Compound & Space group & Case & Functional & Remark & Result \\
\hline
Bi2ZnZrO6 & R3 & Pb on Bi's site, in the growth that favours it most & ML-r2SCAN with HSE06 band edges & further charges may be stable & midgap formation energy -0.05 eV \\
ZrSnO4 & P42/nmc & Cl on O's site, in the growth that favours it most & ML-r2SCAN with HSE06 band edges & further charges may be stable & midgap formation energy 1.64 eV \\
CaMg3SiN4 & I41/a & Mn on Ca's site, in the growth that favours it most & ML-r2SCAN with HSE06 band edges & further charges may be stable & midgap formation energy 0.94 eV \\
monoclinic Dy2 Se3 & P21/c & point defect Zn_Dy & an ML model of the study of a defect (r2SCAN+rVV10, against HSE06's band edges, with one trapped carrier's self-interaction removed) & further charges may be stable & E_form (mid-gap Fermi level, growth conditions favoring the defect) 0.89 eV \\
tetragonal O4 V1 Y1 & I41/a & point defect Mo_V, under the most favorable growth conditions for the defect & ML-r2SCAN with HSE06 band edges & further charges may be stable & midgap formation energy -1.32 eV \\
tetragonal Cu2 Li1 S4 V1 & P-42m & vanadium on the Cu site, under the most favorable growth conditions for the defect & ML-r2SCAN with HSE06 band edges & further charges may be stable & midgap formation energy 1.73 eV \\
orthorhombic Rb1 S3 Sb1 & Pca21 & point defect v_Sb, under the most favorable growth conditions for the defect & ML-r2SCAN+rVV10 with HSE06 band edges & further charges may be stable & midgap formation energy 0.97 eV \\
Cs2CeSc2S6 & C2/m & S vacancy, in the growth that favours it most & ML-r2SCAN with HSE06 band edges & further charges may be stable & midgap formation energy 0.44 eV \\
cubic Ba2 In1 O6 Sb1 & Fm-3m & point defect Sn_Sb, under the most favorable growth conditions for the defect & ML-r2SCAN with HSE06 band edges & further charges may be stable & midgap formation energy 0.69 eV \\
Si & Cmcm & Ge on Si's site & an ML model of the study of a defect (r2SCAN, against HSE06's band edges) & further charges may be stable & E_form (mid-gap Fermi level, growth conditions favoring the defect) 0.05 eV \\
CaMg(AsO4)F & C2/c & Li on Mg's site, in the growth that favours it most & ML-r2SCAN with HSE06 band edges & further charges may be stable & midgap formation energy 0.48 eV \\
CaHgO2 & R-3m & Pm on Ca's site & an ML model of the study of a defect (r2SCAN, against HSE06's band edges, with one trapped carrier's self-interaction removed) & further charges may be stable & E_form (mid-gap Fermi level, growth conditions favoring the defect) 0.25 eV \\
orthorhombic Sc2 Se3 & Fddd & point defect Li_Sc & an ML model of the study of a defect (r2SCAN, against HSE06's band edges) & further charges may be stable & E_form (mid-gap Fermi level, growth conditions favoring the defect) 0.58 eV \\
trigonal As2 Ba2 Ca1 & P-3m1 & point defect H_i, under the most favorable growth conditions for the defect & ML-r2SCAN with HSE06 band edges & further charges may be stable & midgap formation energy 0.82 eV \\
cubic Bi2 Ca1 O4 & Fd-3m & point defect v_O, under the most favorable growth conditions for the defect & ML-r2SCAN with HSE06 band edges & further charges may be stable & midgap formation energy 0.99 eV \\
BAs & F-43m & O on As's site, in the growth that favours it most & ML-r2SCAN with HSE06 band edges & further charges may be stable & midgap formation energy 4.89 eV \\
ZrSn2F8 & C2/m & F on Zr's site, in the growth that favours it most & ML-r2SCAN with HSE06 band edges & further charges may be stable & midgap formation energy 1.59 eV \\
tetragonal Ba4 Hf3 O10 & I4/mmm & point defect Co_Hf, under the most favorable growth conditions for the defect & ML-r2SCAN with HSE06 band edges & further charges may be stable & midgap formation energy 0.44 eV \\
orthorhombic Bi2 S3 & Pnma & point defect In_Bi, under the most favorable growth conditions for the defect & ML-r2SCAN+rVV10 with HSE06 band edges & further charges may be stable & midgap formation energy 0.55 eV \\
tetragonal Cu2 Hg1 Si1 Te4 & I-42m & point defect Ca_Hg, under the most favorable growth conditions for the defect & ML-r2SCAN+rVV10 with HSE06 band edges & further charges may be stable & midgap formation energy 1.07 eV \\
monoclinic Ag2 Cd1 Ge1 S3 Te1 & Cm & point defect S_Te, under the most favorable growth conditions for the defect & ML-r2SCAN+rVV10 with HSE06 band edges & further charges may be stable & midgap formation energy -0.09 eV \\
rhombohedral Hg1 In4 P4 S1 & R3m & point defect O_P, under the most favorable growth conditions for the defect & ML-r2SCAN+rVV10 with HSE06 band edges & further charges may be stable & midgap formation energy 1.63 eV \\
monoclinic Al2 As3 Ga1 & Cc & point defect v_As, under the most favorable growth conditions for the defect & ML-r2SCAN with HSE06 band edges & further charges may be stable & midgap formation energy 3.08 eV \\
orthorhombic As2 La4 S9 & Pbcn & point defect Cl_i & an ML model of the study of a defect (r2SCAN, against HSE06's band edges) & further charges may be stable & E_form (mid-gap Fermi level, growth conditions favoring the defect) 1.13 eV \\
cubic Al4 As3 Sb1 & P-43m & point defect Ca_Al, under the most favorable growth conditions for the defect & ML-r2SCAN+rVV10 with HSE06 band edges & further charges may be stable & midgap formation energy 2.35 eV \\
monoclinic As5 Ge2 Si5 & P2/m & point defect H_i, under the most favorable growth conditions for the defect & ML-r2SCAN with HSE06 band edges & further charges may be stable & midgap formation energy 1.56 eV \\
monoclinic O7 P2 Pd1 & P21/c & point defect v_Pd, under the most favorable growth conditions for the defect & ML-r2SCAN with HSE06 band edges & further charges may be stable & midgap formation energy 6.45 eV \\
Na3Ba3AsP2 & P-62m & S on As's site, in the growth that favours it most & ML-r2SCAN+rVV10 with HSE06 band edges & further charges may be stable & midgap formation energy 0.16 eV \\
ferroelectric orthorhombic ZrO2 & - & point defect Hf_Zr & an ML model of the study of a defect (r2SCAN, against HSE06's band edges) & further charges may be stable & E_form (mid-gap Fermi level, growth conditions favoring the defect) -0.03 eV \\
Co3AsO6 & R3 & F on O's site, in the growth that favours it most & ML-r2SCAN with HSE06 band edges & further charges may be stable & midgap formation energy 0.99 eV \\
orthorhombic Sn1 Sr2 & Pnma & point defect Sb_Sn, under the most favorable growth conditions for the defect & ML-r2SCAN with HSE06 band edges & further charges may be stable & midgap formation energy -0.10 eV \\
La2Se3 & Fddd & Se vacancy, in the growth that favours it most & ML-r2SCAN+rVV10 with HSE06 band edges & further charges may be stable & midgap formation energy 0.46 eV \\